Estimates, from a fitted model

Columns: ML-estimated volume per atom [Å^3]; ML-estimated H_V [GPa]
K₂NaH₁₀ClO₁₀ = 10.9 0.57
NaYbTa₆Mn₃S₂₀ = 21 3.12
As₂MgPbO₇ = 13.2 4.68
Ta₆HI₁₁Cl₃ = 30 1.83
Mn3FeO4 = 11.1 4.97
Ru2C17.1Te1.9O9F10 = 15.8 2.41
AgRu₂P₃O₁₃ = 12.4 7.1
La3GaO6 = 15.8 7.6
Er₀.₀₂Fe₀.₉₈ = 12.1 3.35
O12Os4Ru13S2 = 11.9 9.1
P₂Mo₃C₁₅O₁₅ = 16.9 4.23
Er₂Te₂Mo₂O₁₃ = 13.8 4.21
Ba₂SiS₂Te₂ = 31 2.05
Sn₄P₃H₆Ge₂FO₁₂ = 13.7 3.14
K3Bi2Br9 = 36 0.457
RbSmMnS₃ = 27 1.82